Neural-network predictions for known or invented materials

When Ag2Ga2SeS3 (C2) is calculated with ML-DD-RSH-CAM with spin-orbit coupling, the estimated bandgap energy is 2.5 eV.
When IrS4Sb (C2/m, No. 12) is calculated with ML-hybrid DFT (HSE06), the estimated bandgap energy is 1.7 eV.